Estimates for ideal, clean interfaces

Within ML-estimated r²SCAN+rVV10, Fm-3m Al(100) on Fm-3m Pt(100) is found to have a work of separation of 6.13 J/m².